Estimated by a model fitted to DFT

Within ML-estimated r2SCAN+rVV10, hexagonal La (0001) on top of Ni<sub>2</sub>B (211) is found to have a work of separation of 3.59 J m-2.
Within ML-estimated r2SCAN+rVV10, La(111) on Ca-ended CaSnO3(010) (orthorhombic perovskite structure) (remark: this method failed a lab check: a work of adhesion's change between two substrates) is found to have a work of separation of 1.46 J m-2.
Within ML-estimated r2SCAN+rVV10, Ir (111) bonded to corundum-structured Al<sub>2</sub>O<sub>3</sub> (0001) (remark: this method failed a lab check: a work of adhesion's change between two substrates) is found to have a work of separation of 1.05 J m-2.
Pd<sub>4</sub>Se (110) on top of LaRu<sub>2</sub> (110) was studied in ML-estimated r2SCAN+rVV10, where its work of separation equals 4.03 J m-2.
Within ML-estimated r2SCAN+rVV10, Pnnm InS(101) on 6H SiC(0001)B is found to have a work of separation of 1.84 J m-2.
Within ML-estimated r2SCAN+rVV10, Pm-3m HoMg(100) on Pnma PdSi(101) is found to have a work of separation of 3.05 J m-2.
Im-3m Na(100) on Fddd SrN6(001) was studied in ML-estimated r2SCAN+rVV10 (remark: this method failed a lab check: work of separation), where its work of separation equals 0.49 J m-2.
Within ML-estimated r2SCAN+rVV10, orthorhombic BaTiO<sub>3</sub> (100) on top of BaZrN<sub>2</sub> (001) is found to have a work of separation of 3.05 J m-2.